Estimated by a model fitted to DFT

{"formula": "anatase (titanium dioxide)", "case": "(Mn_Ti + As_O) complex", "xc": "ML-estimated DFT-HSE06", "binding energy (positive if they attract) (As_O(+1) + Mn_Ti(-1) → As_O–Mn_Ti(0)) [eV]": 0.86}